Estimates from a network trained on simulations for real and hypothetical materials

[ML-r²SCAN] ScZnAlSn (space group Pmmm): K0 = 81 GPa